Surrogate-model predictions

formula & theory & remark & work of separation W$_{sep}$ [J m⁻²] \\
\hline
KBr(100) grown on ScAlN$_2$(010) [wurtzite (10-10)] & ML-estimated r2SCAN+rVV10 & - & 0.6 \\
NiAl(110) grown on NbAu$_2$(11-20) & ML-estimated r2SCAN+rVV10 & - & 3.7 \\
ThRh$_3$(100) grown on InP(110) & ML-estimated r2SCAN+rVV10 & this method failed a lab check: work of separation & 4 \\
I4/mcm Co2B(110) on I4/mcm CuAl2(110) & ML-estimated r2SCAN+rVV10 & - & 4 \\
Cd(0001) grown on AlAs(111)A & ML-estimated r2SCAN+rVV10 & this method failed a lab check: work of separation & 0.9 \\
IrO$_2$(110) grown on RbN$_3$(001) & ML-estimated r2SCAN+rVV10 & this method failed a lab check: work of separation & 1.5 \\
I4/mcm Ta2Ni(211) on Fm-3m LiF(100) & ML-estimated r2SCAN+rVV10 & this method failed a lab check: work of separation & 0.7 \\
NaF(100) grown on SrCO$_3$(101) & ML-estimated r2SCAN+rVV10 & - & 0.3 \\